# A fitted model's guesses for materials that may not exist (not simulated directly)

[ML-r2SCAN+rVV10 shifted to the HSE06 gap] K2Al2Ga4Se7 [P-1]: long-wavelength index of refraction = 2.5
[ML-DFT-r2SCAN] Rh3Pd2Nb2 [C2/m]: reflectivity for light of wavelength 650 nm = 60 %
[ML-r2SCAN+rVV10] MoOCl4 [I4]: highest longitudinal-optic mode frequency at the Brillouin zone centre = 999 cm-1
[ML-DFT-r2SCAN] Co3NaO6 [Im-3m]: largest site-resolved magnetic moment = 0.6 μ_B
[ML-r2SCAN+rVV10 with HSE06 band edges] Ba2GeTe2Se2 [P2_1/m], Y substitutional on Ba (YBa), at the chemical potential limit most favorable to the defect (remark: further charges may be stable): E_f(q = +1, E_F = E_VBM) = 0.4 eV
[ML-r2SCAN+U] NpBa2KO5 [Immm]: electron effective mass for density of states calculations = 11 m0
[ML-r2SCAN+rVV10] Ac5ScP6 [C2/m]: E_coh (SOC) = 5.3 eV/atom
[ML-r2SCAN with spin–orbit coupling] Cs6U2WO12 [Pnma]: CB spin-splitting coefficient α = 0.000 eV Å